# Machine-learning estimates for known or invented materials (not simulated directly)

ML-hybrid DFT (HSE06) run on Y2PuUTl2SiSe5 (P-4m2) finished: predicted energy gap = 0.05 eV